Estimates from a network trained on simulations for real and hypothetical materials (not first-principles results):

a cubic LaRu₂(100) contact on monoclinic La₂SiO₅(10-1) was studied in ML-r2SCAN+rVV10 with HSE06 band edges (remark: this method failed a lab check), where its Schottky barrier to the conduction band equals 2.0 eV.

a tetragonal MoO₂(100) contact on rhombohedral RbLuSe₂(0001) was studied in ML-r2SCAN+rVV10 with HSE06 band edges (remark: this method failed a lab check), where its Schottky barrier to the conduction band equals 2.7 eV.

Pm-3m CoAl(110) on P4/mmm TlAlF4(001) was studied in ML-r2SCAN+rVV10 with HSE06 band edges (remark: this method failed a lab check), where its Schottky barrier to the conduction band equals 2.6 eV.

Within ML-r2SCAN+rVV10 with HSE06 band edges, P6/mmm AlB2(0001) on F-43m GaAs(110) (remark: this method failed a lab check) is found to have a Schottky barrier to the conduction band of 0.5 eV.